formula, symmetry, theory, predicted energy band gap [eV]
Rb2K2OI2, I4/mmm, ML-G0W0 with spin-orbit coupling, 3.33
MgSiO3, Cmme, ML-HSE06, 6.17
CuSc3O5, P21/m, ML-HSE06, 3.61
LiCuSnS3, Cc, ML-HSE06, 1.52